Estimates, from a fitted model

Columns: ML-estimated Poisson's ratio; ML-estimated thermal conductivity [W/(m K)]
Pb<sub>0.7</sub>Cu<sub>0.3</sub>C<sub>8</sub>N<sub>6</sub>, 0.31 4.2
CdGe<sub>0.05</sub>Si<sub>0.95</sub>As<sub>2</sub>, 0.30 3.9
NdGd<sub>2</sub>NbO<sub>7</sub> (neodymium gadolinium niobium oxide), 0.27 0.9
Ba<sub>0.42</sub>Ni<sub>4</sub>Sb<sub>8.24</sub>Sn<sub>3.76</sub>, 0.26 17
CuI2, 0.29 1.5
BaTeO<sub>4</sub>·2H<sub>2</sub>O, 0.30 1.2
Ag<sub>2</sub>S<sub>0.93</sub>Se<sub>0.07</sub>, 0.42 0.28
Ta<sub>0.93</sub>Ti<sub>0.07</sub> intermetallic, 0.35 32